These calculated values have been blurred a little, so none is exact.

Density functional theory with approximate HSE puts the binding energy (positive if they attract) (between neutral defects) for F on the O site neighboring F on the O site (F_O–F_O) in B4 ZnO at -0.63 eV.
For reference, the approximate HSE binding energy (positive if they attract) (between neutral defects) for Si on the Ga site neighboring an As vacancy (Si_Ga–V_As) in ZB GaAs (remark: Si_Ga–v_As can rearrange into a lower defect; v_As can rearrange into a lower defect) is about 1.42 eV.
Estimated binding energy (positive if they attract) (between neutral defects) for Al on the Zr site neighboring an O vacancy (Al_Zr–V_O) in ordered Hf0.5Zr0.5O2 (Pc, ordered alloy) (approximate HSE): 3.78 eV.
Turning to Mg on Zr's site next to Ti on Zr's site in monoclinic ZrO2 (P21/c), the approximate HSE binding energy (positive if they attract) (between neutral defects) amounts to 0.38 eV.
Question: For B on the Ga site neighboring Be on the Ga site (B_Ga–Be_Ga) in wurtzite GaN (P63mc), what is the binding energy (positive if they attract) (between neutral defects) in approximate HSE? Answer: 0.85 eV.
The approximate HSE result for the binding energy (positive if they attract) (between neutral defects) of Al on the Zn site neighboring N on the O site (Al_Zn–N_O) in InGaZnO4 (P2/m, ordered alloy) is about 1.21 eV.
Here the binding energy (positive if they attract) (between neutral defects) for Zr on the Hf site neighboring Li at an interstitial site (Zr_Hf–Li_i) in monoclinic HfO2 (remark: some electrons of Zr_Hf–Li_i(0) may be the host's own) is given by approximate HSE as about 0.2 eV.
For C on the O site neighboring Cl on the O site (C_O–Cl_O) in alpha-Al2O3 (R-3c), the binding energy (positive if they attract) (between neutral defects) at the approximate HSE level of theory is 5.2 eV.
For an O vacancy neighboring an O vacancy (V_O–V_O) in beta-Ga2O3, approximate HSE gives the binding energy (positive if they attract) (between neutral defects) as 0.2 eV.
